Surrogate-model predictions

HfZrO4 (Pc), S on O's site next to interstitial O, an ordered alloy by ML-estimated hybrid DFT (HSE06) => binding energy (positive if they attract) (S_O(0) + O_i(-2) → S_O–O_i(-2)) 0.62 eV